A fitted model's guesses for real and hypothetical materials (not calculations).

At the ML-r²SCAN+rVV10 level, amorphous 52.5ZnO–35.8SnO₂–11.7Ga₂O₃ (mol%) (remark: a learned potential made the glass) shows a Young's modulus of 112 GPa.